Estimated by a model fitted to DFT

Formula; Symmetry; Case; Method; Remark; Result
4H-SiC; -; Cr on C's site next to interstitial Li; ML-predicted HSE06; -; defect-pair binding energy for Cr_C(+2) + Li_i(+1) → Cr_C–Li_i(+3) -0.27 eV
α-quartz SiO2; -; nearest-neighbor pair of Re on the Si site and N at an O site; ML-predicted HSE06; -; neutral-state association energy 3.04 eV
α-Al2O3; -; Se-on-O substitution immediately neighbouring one K atom in an interstitial position; estimated HSE06; -; binding energy with the Fermi level at the conduction band's bottom 0.75 eV
baddeleyite-type HfO2; -; interstitial Fe next to interstitial Na; ML-estimated HSE06; -; association energy for Fe_i(+1) + Na_i(+1) → Fe_i–Na_i(+2) -0.13 eV
GaN; -; +3 state of Fe_i, wurtzite; ML-estimated r2SCAN; -; migration barrier 1.55 eV
diamond cubic Si; Fd-3m; interstitial H next to interstitial vanadium (V, which isn't a vacancy); ML-predicted HSE06; shallow levels aren't counted; transition level above valence band (+1/0) 0.65 eV
monoclinic ZrO2; -; W_Zr-Na_i complex; surrogate HSE06; shallow levels aren't counted; location of ε(+2/+1) above the valence band edge 3.31 eV
wurtzite AlN; P63mc; P on Al's site next to interstitial Li; ML-estimated HSE06; -; fixed-charge binding energy for P_Al(-2) + Li_i(+1) + e⁻ → P_Al–Li_i(-2) 2.36 eV
diamond-cubic Ge; Fd-3m; Cl at an interstitial site adjacent to substitutional P on the Ge site; ML-predicted HSE06; shallow levels aren't counted; transition level above valence band (+2/+1) 0.27 eV
cubic BN; -; diffusing Cd interstitials in the 0 charge state; estimated r2SCAN; -; migration enthalpy 1.4 eV